# Estimates from a network trained on simulations for known or invented materials (not simulated directly)

When Be2OS in Cmm2, orthorhombic is calculated with ML-r²SCAN (remark: without LO-TO splitting), the highest optical phonon frequency at Γ is 853 cm⁻¹.
When Mg3Cd2Cu3O9 in P4/mmm, tetragonal is calculated with ML-r²SCAN (remark: without LO-TO splitting), the highest optical phonon frequency at Γ is 648 cm⁻¹.
When Ba9CaMg2S12 in P4/mmm, tetragonal is calculated with ML-r²SCAN+rVV10 (remark: without LO-TO splitting), the highest optical phonon frequency at Γ is 320 cm⁻¹.
When Y4Ta12O35S in Pm is calculated with ML-r²SCAN (remark: without LO-TO splitting), the highest optical phonon frequency at Γ is 945 cm⁻¹.
When CaGa2O4 in Pnma, orthorhombic is calculated with ML-r²SCAN+rVV10 (remark: without LO-TO splitting), the highest optical phonon frequency at Γ is 692 cm⁻¹.
We ran ML-r²SCAN on Ni3MoO6 in R3, rhombohedral (remark: without LO-TO splitting) and found that its highest optical phonon frequency at Γ is 768 cm⁻¹.
When LaGaO3 in P6_3cm, hexagonal is calculated with ML-r²SCAN (remark: without LO-TO splitting), the highest optical phonon frequency at Γ is 689 cm⁻¹.
When V2FeWO6 in R3, rhombohedral is calculated with ML-r²SCAN+U (remark: without LO-TO splitting), the highest optical phonon frequency at Γ is 674 cm⁻¹.
When Tc5Si3 in I4/mcm, tetragonal is calculated with ML-r²SCAN (remark: without LO-TO splitting), the highest optical phonon frequency at Γ is 465 cm⁻¹.
We ran ML-r²SCAN+U on MnSnO3 in P2_1/m, monoclinic (remark: without LO-TO splitting) and found that its highest optical phonon frequency at Γ is 667 cm⁻¹.
We ran ML-r²SCAN+rVV10 on Na2ZnTiSe4 in I-42m, tetragonal (remark: without LO-TO splitting) and found that its highest optical phonon frequency at Γ is 334 cm⁻¹.
We ran ML-r²SCAN+U on PbLa3W4O14 in C2/m, monoclinic (remark: without LO-TO splitting) and found that its highest optical phonon frequency at Γ is 779 cm⁻¹.
When Ba4Nb2WO12 in R3m is calculated with ML-r²SCAN (remark: without LO-TO splitting), the highest optical phonon frequency at Γ is 872 cm⁻¹.
When Ra3Y2Te3Pb4Se6 in P1 is calculated with ML-r²SCAN+rVV10 (remark: without LO-TO splitting), the highest optical phonon frequency at Γ is 175 cm⁻¹.
When GeOCl2 in Pnna, orthorhombic is calculated with ML-r²SCAN (remark: without LO-TO splitting), the highest optical phonon frequency at Γ is 851 cm⁻¹.
We ran ML-r²SCAN+U on CoNbO3F in P-1, triclinic (remark: without LO-TO splitting) and found that its highest optical phonon frequency at Γ is 894 cm⁻¹.
We ran ML-r²SCAN+rVV10 on Fr3CsBe4Tl4Br16 in P-1 (remark: without LO-TO splitting) and found that its highest optical phonon frequency at Γ is 550 cm⁻¹.
When AgAuO2 in Pmna, orthorhombic is calculated with ML-r²SCAN (remark: without LO-TO splitting), the highest optical phonon frequency at Γ is 630 cm⁻¹.
We ran ML-HSE06+D3 on Na2Sn2Te3 in Immm, orthorhombic (remark: without LO-TO splitting) and found that its highest optical phonon frequency at Γ is 181 cm⁻¹.
We ran ML-r²SCAN+rVV10 on Tl2SnBr6 in I4/m (remark: without LO-TO splitting) and found that its highest optical phonon frequency at Γ is 221 cm⁻¹.
We ran ML-r²SCAN on Li2AcH5C4O4 in P-1, triclinic (remark: without LO-TO splitting) and found that its highest optical phonon frequency at Γ is 3072 cm⁻¹.
We ran ML-r²SCAN0 on K6Rb2Na4AlCo3F24 in R-3m, rhombohedral (remark: without LO-TO splitting) and found that its highest optical phonon frequency at Γ is 652 cm⁻¹.
We ran ML-r²SCAN+rVV10 on AcO(NO3) in Pcca, orthorhombic (remark: without LO-TO splitting) and found that its highest optical phonon frequency at Γ is 1596 cm⁻¹.
When Fe3N2 in P4122 is calculated with ML-r²SCAN (remark: without LO-TO splitting), the highest optical phonon frequency at Γ is 654 cm⁻¹.
When ZrGeAs in P4/nmm, tetragonal is calculated with ML-r²SCAN (remark: without LO-TO splitting), the highest optical phonon frequency at Γ is 242 cm⁻¹.
When TiZr2C3 in Pca2_1, orthorhombic is calculated with ML-r²SCAN (remark: without LO-TO splitting), the highest optical phonon frequency at Γ is 696 cm⁻¹.
When CsIn2I7 in Fmm2 is calculated with ML-r²SCAN+rVV10 (remark: without LO-TO splitting), the highest optical phonon frequency at Γ is 197 cm⁻¹.
When LaAgPoO in P4/nmm, tetragonal is calculated with ML-r²SCAN (remark: without LO-TO splitting), the highest optical phonon frequency at Γ is 382 cm⁻¹.
We ran ML-r²SCANh on Bi3GaO6 in Pna2_1, orthorhombic (remark: without LO-TO splitting) and found that its highest optical phonon frequency at Γ is 702 cm⁻¹.
We ran ML-r²SCAN+rVV10 on BaAu2SiTe4 in C222_1, orthorhombic (remark: without LO-TO splitting) and found that its highest optical phonon frequency at Γ is 353 cm⁻¹.
When VCO3 in C2/c, monoclinic is calculated with ML-r²SCAN+U (remark: without LO-TO splitting), the highest optical phonon frequency at Γ is 1516 cm⁻¹.
We ran ML-r²SCAN on C11H8FNO in P3m1, trigonal (remark: without LO-TO splitting) and found that its highest optical phonon frequency at Γ is 3230 cm⁻¹.